# Output of a DFT surrogate for materials that may not exist (not simulated directly)

We ran ML-DFT (r2SCAN) on a-La28.6Si10.6O54.1N6.7 (remark: a learned potential made the glass) and found that its predicted E_g including tail states is 3.40 eV.

When a-Al23.1Si12.1Sr3.9O57.3N3.7 is calculated with ML-DFT (r2SCAN) (remark: a learned potential made the glass), the predicted E_g including tail states is 3.80 eV.

We ran ML-hybrid DFT (HSE06) on a-Si16.2Al15.1Y5.5O63.2 (remark: a learned potential made the glass) and found that its predicted E_g including tail states is 5.68 eV.

When amorphous germanium-silicon-selenium-sulfur (14 at.% Ge, 15 at.% Si, 44 at.% Se and 27 at.% S) is calculated with ML-r2SCAN+D3 (remark: a learned potential made the glass), the predicted bandgap without tail states is 2.10 eV.